Machine-learning estimates, not calculations

When Fe migration by the vacancy mechanism in SiC in P63mc (4H, on C's site, paired with a vacancy of C, charge +2) is calculated with estimated r2SCAN, the migration barrier is 5.55 eV.
When interstitial sulfur diffusion in ZrO2 in P42/nmc, No. 137 (tetragonal, q=+2) is calculated with ML-estimated r2SCAN, the migration barrier is 1.5 eV.
When interstitial phosphorus diffusion in Cu2O in Pn-3m, No. 224 (cuprite, q=+5) is calculated with ML-predicted r2SCAN, the migration barrier is 1.63 eV.